Estimates for ideal, clean interfaces

At the ML-r²SCAN+rVV10 level, Pnma Ni2Si(001) on R-3c Fe2O3(10-11) (remark: this method failed a lab check: work of separation) shows a work of separation of 2.28 J/m².

According to ML-r²SCAN+rVV10, Fm-3m Co2MnSi(111) on F-43m GaAs(111)B (remark: this method failed a lab check: work of separation) has a work of separation of 3.08 J/m².

At the ML-r²SCAN+rVV10 level, WC-type MoP(10-11) grown on tetragonal AgGaS2(103) (remark: this method failed a lab check: work of separation) shows a work of separation of 1.59 J/m².

At the ML-r²SCAN+rVV10 level, fcc Pt(100) grown on stannite Ag2ZnSnS4(001) (remark: this method failed a lab check: work of separation) shows a work of separation of 1.61 J/m².

According to ML-r²SCAN+rVV10, P63/mmc AuSn(0001) on P63/mmc Zr3Al3C5(0001) has a work of separation of 2.19 J/m².

At the ML-r²SCAN+rVV10 level, Fm-3m ZrC(100) on R-3c AlF3(01-12) (remark: this method failed a lab check: work of separation) shows a work of separation of 0.45 J/m².

At the ML-r²SCAN+rVV10 level, Fm-3m Pb(110) on Fd-3m LaNi2(100) shows a work of separation of 2.05 J/m².

According to ML-r²SCAN+rVV10, tetragonal Y2BiO2(101) grown on hexagonal Mn5Ge3(10-10) has a work of separation of 1.23 J/m².